Output of a DFT surrogate for possibly hypothetical materials (not simulated directly).

Q: What does ML-r2SCAN meta-GGA give for FeGa2 [Cmcm]?
A: The interband ε2 (0.75 eV) is 29.

Task: estimate the ML-r2SCAN meta-GGA result for Sr2Y3ZrAsPd14 [R3m].
Answer: interband ε2 (1.5 eV) 24

Q: What does ML-r2SCAN meta-GGA give for Ca2PdAu3Bi4 [P-4m2]?
A: The permittivity at 633 nm (ε2) is 18.

Q: What does ML-r2SCAN meta-GGA give for ordered K0.5Rb0.5LiTeO4 [Pna2_1]?
A: The mean phonon frequency is 351 cm-1.